# Output of a DFT surrogate

[ML-r2SCAN+rVV10] fcc Pd(100)/C49 ZrSi2(010) (remark: this method failed a lab check): separation work = 5.14 J/m^2